Estimated by a model fitted to DFT

We ran ML-estimated r2SCAN on Mo atom at an interstitial site, q = +1 in GeO2 (α-quartz) and found that its activation energy for migration is 0.86 eV.
We ran ML-r2SCAN on Cr in interstitial configuration with charge +1 in Si [Fd-3m] (diamond-cubic) and found that its migration barrier is 0.76 eV.